Surrogate-model predictions

[surrogate r2SCAN+rVV10] Pm-3m TbZn(110) on Fm-3m TaN(100): work of separation = 2.42 J m-2
[surrogate r2SCAN+rVV10] P-6m2 ZrTe(10-10) on Pm-3m LaSn3(110): work of separation = 0.8 J m-2
[surrogate r2SCAN+rVV10] Ti3B4(001) (Immm) grown on InAs(110) (F-43m) (remark: this method failed a lab check: work of separation): work of separation = 1.96 J m-2
[surrogate r2SCAN+rVV10] I4/mcm Co2B(211) on Fm-3m Au(111): work of separation = 2.91 J m-2